Estimated by a model fitted to DFT

Compound  Theory  Remark  Work of separation per unit area [J m-2]
Pt₃Si (101̄) (C2/m) on top of BiO₂ (100) (C2/c)  ML-predicted r2SCAN+rVV10  this method failed a lab check: work of separation  1.56
PtS (101) (P4₂/mmc) on top of CuI (110) (F4̄3m)  ML-predicted r2SCAN+rVV10  -  0.59